Values estimated by a neural network.

Calculations on monolayer GaS on Ru(0001) with ML-r²SCAN+rVV10 with HSE06 band edges (remark: this method failed a lab check) yield an n-SBH of 0.8 eV.

With ML-r²SCAN+rVV10, we obtain for monoclinic AsSbO₅ [C2/c, monoclinic] a heat of formation of -1.4 eV per atom.

With ML-r²SCAN+U, we obtain for triclinic CoPtGa₂O₆ [P-1, triclinic] an effective hole mass of 6 m_e.

Calculations on the (10-10) surface of Pd2Au3 [P-3m1] with ML-r2SCAN meta-GGA yield a ΔE_Cl* (r2SCAN) of -0.6 eV.